# Machine-learning estimates for known or invented materials (not first-principles results)

## Ba2Mg2CN4 (Pnma)
ML-HSE06 results
remark: without LO-TO splitting
top zone-centre optical mode: 2020 cm-1

## ReMg4Hf3N9 (C2/m)
ML-r2SCAN results
remark: without LO-TO splitting
top zone-centre optical mode: 786 cm-1

## SnHgCu2S3Se (Cm)
ML-r2SCAN+rVV10 results
remark: without LO-TO splitting
top zone-centre optical mode: 331 cm-1

## Cs8TeSe3 (Pm)
ML-r2SCAN+rVV10 results
remark: without LO-TO splitting
top zone-centre optical mode: 132 cm-1

## IrCdSr3Se6 (R-3c)
ML-r2SCAN results
remark: without LO-TO splitting
top zone-centre optical mode: 220 cm-1

## NiLa2Ba2Te2O12 (R-3)
ML-r2SCAN+U results
remark: without LO-TO splitting
top zone-centre optical mode: 720 cm-1

## Mn3Cr4Fe3Co4Se2 (Im-3m)
ML-r2SCAN+rVV10 results
remark: without LO-TO splitting
top zone-centre optical mode: 309 cm-1

## AgGaSi2As4 (I-4)
ML-r2SCAN results
remark: without LO-TO splitting
top zone-centre optical mode: 391 cm-1

## Zn4B6O12Se (I-43m)
ML-r2SCAN results
remark: without LO-TO splitting
top zone-centre optical mode: 1075 cm-1

## TbPSe (Pnma)
ML-r2SCAN results
remark: without LO-TO splitting
top zone-centre optical mode: 374 cm-1

## Ba3GeP4 (Pnma)
ML-r2SCAN results
remark: without LO-TO splitting
top zone-centre optical mode: 415 cm-1

## VTiBiO6 (P-1)
ML-r2SCAN results
remark: without LO-TO splitting
top zone-centre optical mode: 892 cm-1

## Ag9Rb2FrS6 (Pm)
ML-r2SCAN results
remark: without LO-TO splitting
top zone-centre optical mode: 303 cm-1

## MgBeSeS (R3m)
ML-r2SCAN+rVV10 results
remark: without LO-TO splitting
top zone-centre optical mode: 521 cm-1

## TaRhBa4O8 (P-1)
ML-r2SCAN results
remark: without LO-TO splitting
top zone-centre optical mode: 759 cm-1

## VLaSrO4 (I4mm)
ML-r2SCAN+U results
remark: without LO-TO splitting
top zone-centre optical mode: 615 cm-1